ML-HSE06 on a learned potential's paths gives Li migration by the vacancy mechanism in Li4Ta3NbO12 (R3) (charge: 1, path: the easiest) a migration energy ΔEm of 1.27 eV.
ML-r2SCAN predicts that crystalline TaNb/ZrO2, interfacial oxygen 2 nm⁻² (remark: a learned potential made the glass; this method failed a lab check) has a WF_eff of 3.68 eV.
ML-HSE06 predicts that a vacant La site (Va_La) in hexagonal LaAl3Te6 (P-62m, no. 189) (remark: further charges may be stable) has a (+/0) donor level above the valence band of 0.37 eV.
ML-r2SCAN gives amorphous iron-hafnium-silicon (81 at.% Fe, 9 at.% Hf and 10 at.% Si) (remark: a learned potential made the glass) a density (d) of 8.34 g/cm3.
ML-r2SCAN predicts that triclinic Sr2Sc4CuSn2BiO14 (P-1, no. 2) (at a temperature of 300 K) has an isotopically pure lattice thermal conductivity of 2.45 W/(m K).
ML-HSE06 predicts that a (001)-oriented surface of tetragonal BeSiAs2 (I-42d, no. 122) (from the bulk band edges) has a valence band maximum below the vacuum level of 5.77 eV.
an ML model of a dielectric-dependent hybrid with spin–orbit coupling predicts that β-AlIn0.25Ga0.75O3/β-Ga2O3 on β-Al0.5Ga1.5O3(010) (remark: this method failed a lab check) has a ΔEv (β-AlIn0.25Ga0.75O3 relative to β-Ga2O3) of -0.05 eV.
ML-r2SCAN+rVV10 predicts that Mg2Cu2SiSe3S3 (Pnma) has an estimated bandgap energy of 0.00 eV.
ML-r2SCAN predicts that tetragonal HfNb2Mn (P4/mmm, no. 123) has an unscreened plasma frequency of 5.15 eV.
ML-r2SCAN+rVV10 gives monoclinic Cs2Rb3KI6 (C2/m, no. 12) an effective hole mass of 3.22 mₑ.
ML-r2SCAN predicts that PdCoO2 deposited on InAs (110) has an interfacial energy of -1.38 J/m2.
ML-r2SCAN and r2SCAN+rVV10 gives BaSrIr2Pd2S7 (R-3) a static k value of 19.5.